# Estimates from a network trained on simulations for materials that may not exist

Fm-3m CaF2(110) on P63/mmc Mg(10-11), fit 3; ML-r²SCAN+rVV10 (remark: this method failed a lab check); ideal work of separation: 0.7 J/m^2
In0.5625Ga0.4375As/Al0.9375Ga0.0625Sb on InP(001); ML-HSE06 + spin-orbit coupling (remark: this method failed a lab check); band offset CBM(Al0.9375Ga0.0625Sb) − CBM(In0.5625Ga0.4375As): 0.9 eV
ScVO4 in Cmcm, (112) surface; ML-r2SCAN; ionization potential: 7.6 eV
hexagonal carborundum in P6_3mc, #186, C-site Al; ML-r2SCAN (remark: further charges may be stable); charge-state transition level (0/−) referenced to the VBM: 2.0 eV
Zn2SnSiP4 in I-4, Al on Sn's site; ML-HSE06 (remark: further charges may be stable); charge-state transition level (0/−) referenced to the VBM: 0.0 eV
monoclinic Hf2Au6In in C2/m, #12; ML-r2SCAN; predicted electronic band gap: 0.0 eV
β-(In0.25Ga0.75)2O3/β-Al0.25In0.25Ga1.5O3 interface, pseudomorphic on β-Al1.25In0.25Ga0.5O3(001); an ML model of a dielectric-dependent hybrid + spin-orbit coupling (remark: this method failed a lab check); band offset VBM(β-In0.5Ga1.5O3) − VBM(β-Al0.25In0.25Ga1.5O3): 0.1 eV
Ge0.74Zn0.26O1.74 glass; ML-r²SCAN with HSE06's shift (remark: a learned potential made the glass; this method failed a lab check); predicted Tauc-plot optical bandgap: 3.8 eV
orthorhombic HoZn2Ga(101) surface in Pnma, #62; ML-RPBE; *CH3 adsorption energy ΔE from RPBE: 0.5 eV
rhombohedral MnFe3Co2Ge6 in R3m, #160; ML-r2SCAN; B_0: 122 GPa
hexagonal aluminium nitride in P6_3mc, #186, Al-site In, under the most favorable growth conditions for the defect; ML-r²SCAN with HSE06 band edges (remark: further charges may be stable); defect formation enthalpy with the Fermi energy at midgap: 1.8 eV
Mg7CsW8N24 in P1, (111) surface; ML-r2SCAN; surface energy σ: 0.8 J/m^2
orthorhombic HfNb2O7 in Pnna, #52; ML-HSE06; predicted electronic band gap: 4.3 eV
tetragonal Sr3V5In2O13 in P-4, #81; ML-r²SCAN+U; B_0: 140 GPa
Co(0001)/monolayer WSSe (S side down) contact; ML-r²SCAN+rVV10; rigid work of separation: 1.1 J/m^2
Al0.31Te0.4Se0.29 glass; ML-r²SCAN+rVV10 (remark: a learned potential made the glass); per-atom formation energy: -0.5 eV per atom